Estimates, from a fitted model

Columns: ML-estimated electrical resistivity [μΩ·cm]; ML-estimated formation enthalpy per atom [eV/atom]; ML-estimated bulk modulus [GPa]; ML-estimated shear modulus [gigapascals]
ZrNi2Ga0.9Al0.1 114, -0.55, 150, 42.5
As4RhPdSi2 200, -0.36, 115, 44.9
IrSn3 94, -0.30, 108, 50
Pr0.8Nd0.2 87, -0.07, 30.4, 15.6
Fd-3m Pd2Hf 53, -0.80, 164, 46.8
ReNaO3 32.3, -1.8, 173, 87
Nb4P3 85, -0.9, 179, 101
Cr0.99Fe1.01As 333, -0.25, 132, 71
NaGaGe 344, -0.22, 35.9, 20.9
OsO3 14.6, -1.0, 188, 109
Re6Nd4O19 278, -2.5, 159, 75
FeSb 265, -0.08, 84, 57
Cr4ZrP2 178, -0.65, 153, 101
BaFe2Ge2 258, -0.35, 65, 35.7
ScSr2Sb 123, -0.75, 36.8, 22.5
Mg0.4Co0.6Ge2 46.9, -0.16, 100, 54
RhPtO2 8.1, -0.68, 237, 75
Pd3Se4 124, -0.31, 61, 20.8
NiTlEu 60, -0.34, 56, 25.0
CoCaPO 113, -1.8, 102, 57
K0.855Ag0.095Ni1.86Se2 244, -0.60, 38.0, 16.1
Ni3TaN 84, -0.42, 234, 87
CePtIn3.76Zn0.24 42.8, -0.62, 80, 36.0
Hf0.96Mo0.04N0.98 33.8, -1.9, 269, 166